| formula | space group | functional | result |
|---|---|---|---|
| La5ScNi4 | P4/mmm | ML-r2SCAN meta-GGA | volume 24.3 A^3/atom |
| MnNi3Ge2 | Pnma | ML-r2SCAN meta-GGA | Poisson ratio 0.337 |